According to ML-r2SCAN+rVV10, InGaAs₂ (001) [P4̄m2] [zincblende (100)] with an Yb₃Si₅ (101̄0) [P6̄2m] overlayer (remark: this method failed a lab check) has a work of separation of 1.53 J m-2.
According to ML-r2SCAN+rVV10, BaMgF₄ (010) [Cmc2₁] with a Cs (111) [Im3̄m] overlayer (remark: this method failed a lab check) has a work of separation of 0.27 J m-2.
At the ML-r2SCAN+rVV10 level, BaTiO₃ (110) [P4mm] with an Y₂BiO₂ (101) [I4/mmm] overlayer (remark: this method failed a lab check) shows a work of separation of 1.46 J m-2.
At the ML-r2SCAN+rVV10 level, Ge₄As₂Te₇ (0001) [R3̄m] with a GaSb (100) [F4̄3m] overlayer (remark: this method failed a lab check) shows a work of separation of 0.42 J m-2.
According to ML-r2SCAN+rVV10, I4/mcm Fe2B(001) on Pbcn MgNb2O6(100) (remark: this method failed a lab check) has a work of separation of 1.25 J m-2.
According to ML-r2SCAN+rVV10, Fm-3m TbTe(100) on P4mm BaTiO3(110) (remark: this method failed a lab check) has a work of separation of 1.40 J m-2.
At the ML-r2SCAN+rVV10 level, HfO₂ (210) [Pca2₁] with a Sr₂GeSe₄ (010) [Ama2] overlayer (remark: this method failed a lab check) shows a work of separation of 1.06 J m-2.
According to ML-r2SCAN+rVV10, WN (0001) [P6̄m2] with a CuS (0001) [P6₃/mmc] overlayer (remark: this method failed a lab check) has a work of separation of 4.07 J m-2.
According to ML-r2SCAN+rVV10, NbGa (111) [Cmcm] with an Al (111) [Fm3̄m] overlayer (remark: this method failed a lab check) has a work of separation of 2.73 J m-2.
According to ML-r2SCAN+rVV10, Cu₂O (110) [Pn3̄m] with a RbO (011) [Immm] overlayer (remark: this method failed a lab check) has a work of separation of 0.98 J m-2.
According to ML-r2SCAN+rVV10, MgO (100) [Fm3̄m] with a Rh₂P (100) [Fm3̄m] overlayer (remark: this method failed a lab check) has a work of separation of 1.28 J m-2.
At the ML-r2SCAN+rVV10 level, CaS (100) [Fm3̄m] with a CdCl₂ (0001) [R3̄m] overlayer (remark: this method failed a lab check) shows a work of separation of 0.26 J m-2.
According to ML-r2SCAN+rVV10, Zn₂SnO₄ (101) [Imma] [spinel (111)] with a ZrB₂ (0001) [P6/mmm] overlayer (remark: this method failed a lab check) has a work of separation of 3.53 J m-2.
According to ML-r2SCAN+rVV10, ZrO₂ (110) [Pca2₁] with a CdP₂ (100) [Pna2₁] overlayer (remark: this method failed a lab check) has a work of separation of 0.96 J m-2.
At the ML-r2SCAN+rVV10 level, R-3 ZnGeO3(0001) on Fd-3m Ge(100) (remark: this method failed a lab check) shows a work of separation of 0.89 J m-2.
According to ML-r2SCAN+rVV10, KDyS₂ (0001) [R3̄m] with a Cs₂O (0001) [R3̄m] overlayer (remark: this method failed a lab check) has a work of separation of 0.69 J m-2.
At the ML-r2SCAN+rVV10 level, TaN (100) [Fm3̄m] with a TiAl₃ (001) [I4/mmm] overlayer, lattice match 2 (remark: this method failed a lab check) shows a work of separation of 2.74 J m-2.
According to ML-r2SCAN+rVV10, F-43m CdTe(110) on Fm-3m Fe3Si(110) (remark: this method failed a lab check) has a work of separation of 1.56 J m-2.
According to ML-r2SCAN+rVV10, AlGaN₂ (010) [Pmc2₁] [wurtzite (10-10)] with a GdTaO₄ (010) [P2/c] overlayer (remark: this method failed a lab check) has a work of separation of 1.63 J m-2.
According to ML-r2SCAN+rVV10, BaTiO₃ (100) [P4mm] with a Ca₃BiN (100) [Pm3̄m] overlayer (remark: this method failed a lab check) has a work of separation of 2.07 J m-2.
According to ML-r2SCAN+rVV10, CdS (0001)A [P6₃mc] with an Y₆WO₁₂ (101̄1) [R3̄] overlayer, lattice match 2 (remark: this method failed a lab check) has a work of separation of 1.18 J m-2.
According to ML-r2SCAN+rVV10, Ta₃N₅ (001) [Cmcm] with an AlAsO₄ (0001) [P3₁21] overlayer (remark: this method failed a lab check) has a work of separation of 2.05 J m-2.
At the ML-r2SCAN+rVV10 level, TmOI (001) [P4/nmm] with a BaWO₄ (001) [I4₁/a] overlayer (remark: this method failed a lab check) shows a work of separation of 0.32 J m-2.
At the ML-r2SCAN+rVV10 level, WSe₂ (0001) [P6₃/mmc] with an YI₃ (0001) [R3̄] overlayer (remark: this method failed a lab check) shows a work of separation of 0.21 J m-2.
At the ML-r2SCAN+rVV10 level, P-4m2 AlInP2(001) [zincblende (100)] on Fm-3m BaS(100) (remark: this method failed a lab check) shows a work of separation of 0.66 J m-2.
At the ML-r2SCAN+rVV10 level, SnO₂ (100) [P4₂/mnm] with a ZrO₂ (100) [P4₂/nmc] overlayer, lattice match 3 (remark: this method failed a lab check) shows a work of separation of 1.33 J m-2.
At the ML-r2SCAN+rVV10 level, B₆O (011̄2) [R3̄m] with a Ge (110) [Fd3̄m] overlayer (remark: this method failed a lab check) shows a work of separation of 2.61 J m-2.
At the ML-r2SCAN+rVV10 level, Ca₄Sb₂O (001) [I4/mmm] with a Ga₂O₃ (011̄2) [R3̄c] overlayer (remark: this method failed a lab check) shows a work of separation of 1.29 J m-2.
According to ML-r2SCAN+rVV10, P-62m Pt2Ge(10-11) on I4/mmm Ba4Sb2O(001) (remark: this method failed a lab check) has a work of separation of 1.55 J m-2.
According to ML-r2SCAN+rVV10, LuN (100) [Fm3̄m] with a TaP (001) [I4₁md] overlayer, lattice match 2 (remark: this method failed a lab check) has a work of separation of 2.57 J m-2.
According to ML-r2SCAN+rVV10, Gd₂O₃ (110) [Ia3̄] with a PrOI (001) [P4/nmm] overlayer (remark: this method failed a lab check) has a work of separation of 0.30 J m-2.
At the ML-r2SCAN+rVV10 level, Fm-3m Ag(111) on P-6m2 InSe(0001) (remark: this method failed a lab check) shows a work of separation of 0.59 J m-2.